amorphous SiO2–HfO2 dielectric stack incorporating a layer of Bi–Eu–O with cation fractions of 75% Bi and 25% Eu by ML-r²SCAN (remark: a learned potential made the glass; this method failed a lab check; the HfO2 is largely crystalline) → Vt shift -0.700 V